{"compound": "K5Li15N4Cl8", "space_group": "R-3m", "method": "ML-r²SCAN", "conduction-band effective mass [mₑ]": 0.5}
{"compound": "NaCsSn2Br3Cl3", "space_group": "R3", "method": "ML-r²SCAN", "r2SCAN electronic dielectric constant": 3.7}
{"compound": "AlSb/MgSe0.25Te0.75 on InP0.25Sb0.75(001)", "method": "ML-HSE06+SOC", "remark": "this method failed a lab check", "valence band step from MgSe0.25Te0.75 to AlSb [eV]": 1.3}
{"compound": "NbSe4I (2L)", "method": "ML-r²SCAN+rVV10", "remark": "this method failed a lab check", "work of separation W_sep [J/m²]": 0.27}